DyGaAl in #194 by ML-DFT (r2SCAN) => room-temperature resistivity 24.8 uOhm cm
LaGd(20-23) surface in #194 by ML-DFT (r2SCAN) => surface energy γ 0.85 J/m^2
Ba2NbMoP5 in Cmc21 by ML-DFT (r2SCAN) (remark: without LO-TO splitting) => highest Γ-point phonon frequency 448 cm-1
Ag₄Au₃Sn₂ in #1 by ML-DFT (r2SCAN) => plasma energy ħω_p 5.72 eV
stack with a mixed oxide of germanium (50%) and yttrium (50%) between amorphous SiO₂ and amorphous HfO₂ by ML-DFT (r2SCAN) (remark: a learned potential made the glass; this method failed a lab check; the HfO2 is largely crystalline) => Vt shift -0.190 V
Ca₄Hf₈MnSn₃Se₂₄(01-1) surface in #1 by ML-DFT (r2SCAN) => IP 4.95 eV
PaF5 in Cmc21 by ML-DFT (r2SCAN) => CBM effective mass 32 m_0
AcOCl(001) surface in #129 by an ML model of the study of adsorption in HSE06 (starting from r²SCAN+rVV10's structures) => HSE06 adsorption energy of H 2.31 eV
Ga₃₃S₁₄Se₄₂Si₁₁ glass by an ML model of a learned potential => mass density (ρ) 3.94 g/cm³
AlZn₂Ga₃Ni₆Pd₆ in #11 by ML-DFT (PBEsol) => estimated energy band gap 0.00 eV
ZnBON in #29, nitrogen on the oxygen site by ML-hybrid DFT (HSE06) (remark: further charges may be stable) => E(0/1-) - E_VBM 0.94 eV
Ti₈CrGaC₅Se in #187 by ML-DFT (r2SCAN) => compression modulus 172 GPa
Sc₂Ga₃Ti₆Se₁₆(10-14) surface in #160 by ML-DFT (r2SCAN) => surface energy γ 0.43 J/m^2
La₃Ti₃N₅(100) surface in #12 by ML-DFT (PBEsol) => electron work function 2.67 eV
BiI₂Br in #12 by ML-r²SCAN+rVV10 => hole effective mass mp* 1.46 m_0
La₂O₃ in #33, manganese incorporated on the lanthanum sublattice by ML-hybrid DFT (HSE06) (remark: further charges may be stable) => E(0/1-) - E_VBM 2.16 eV
C₁₉N₁₀Zr₇₁ glass (ρ = 2.569 g/cm³) by ML-r²SCAN+rVV10 (remark: a learned potential made the glass) => Young's modulus 134 GPa
YCu₃O₆ in #15 by ML-DFT (r2SCAN) => static relative permittivity 14.6
InP/Al₀.₈₁₂₅Ga₀.₁₈₇₅As₀.₆₈₇₅Sb₀.₃₁₂₅ interface (substrate: AlAs₀.₈₇₅Sb₀.₁₂₅(110)) by ML-HSE06 + SOC (remark: this method failed a lab check) => VBM of InP relative to Al₀.₈₁₂₅Ga₀.₁₈₇₅As₀.₆₈₇₅Sb₀.₃₁₂₅ -0.35 eV
PbNb6S8 in R3m by ML-DFT (r2SCAN) => estimated energy band gap 0.00 eV
β-Al₀.₂₅In₀.₂₅Ga₁.₅O₃/β-(In₀.₁₂₅Ga₀.₈₇₅)₂O₃ interface (substrate: β-Al₀.₇₅In₀.₂₅GaO₃(001)) by an ML model of a dielectric-dependent hybrid + SOC (remark: this method failed a lab check) => CBM of β-In₀.₂₅Ga₁.₇₅O₃ relative to β-Al₀.₂₅In₀.₂₅Ga₁.₅O₃ -0.17 eV
Si₀.₆₄Sc₀.₁₈Mg₀.₁₃Ti₀.₀₅O₁.₇₈ glass by an ML model of a learned potential => mass density (ρ) 2.55 g/cm³
Ti₇Mn₂ in #12, titanium vacancy hopping, path: the easiest by ML-r²SCAN on a learned potential's paths => diffusion energy barrier 0.59 eV
ML MoSe₂ on an Ag(110) electrode by ML-r²SCAN+rVV10 with HSE06 band edges (remark: this method failed a lab check) => n-SBH 0.44 eV